Surrogate-model predictions for materials that may not exist (not first-principles results):

[ML-r2SCAN+rVV10] monoclinic W10Sb3Se17 in Pm: B0 = 51.8 GPa
[ML-r2SCAN+rVV10] monoclinic Zr2SrSe5O16 in P2_1/c: B0 = 39.6 GPa
[ML-r²SCAN] La2Y3Sc6Pd10Pt3 in P4/mmm: B0 = 108 GPa
[ML-r²SCAN] hexagonal WCo5MnSc2Ba3 in P-6m2: B0 = 42.4 GPa